Surrogate-model predictions

Formula  Symmetry  Case  Method  Remark  Result
silicon carbide (SiC)  P6<sub>3</sub>mc, no. 186  Au–vacancy pair moving on the C sublattice, 4H, q=-1  surrogate HSE06  -  migration barrier 4.74 eV
monoclinic zirconia  P2<sub>1</sub>/c, no. 14  Sr substitutional on Zr neighboring a W substitutional on Zr  surrogate HSE06  -  binding energy (positive if they attract) (Fermi level at the host's own trapped hole's level) 0.07 eV
hafnium oxide (HfO<sub>2</sub>)  P2<sub>1</sub>/c, no. 14  Br interstitial migration, monoclinic, q=+3  estimated r2SCAN  -  migration barrier 2.27 eV
alpha-alumina  R-3c, no. 167  Br substitutional on O neighboring interstitial C  ML-predicted HSE06  shallow levels aren't counted  transition level above valence band (+3/+2) 2.16 eV